Formula & Symmetry & Functional & Result \\
\hline
Fe$_{7}$Zr$_{4}$Si(01-11) slab & P-3m1, No. 164 & ML-RPBE & RPBE adsorption energy of O -2.41 eV \\
PdIrNb$_{2}$(1 0 0) slab & F-43m, No. 216 & ML-RPBE & ΔE_COOH* (RPBE) -1.44 eV \\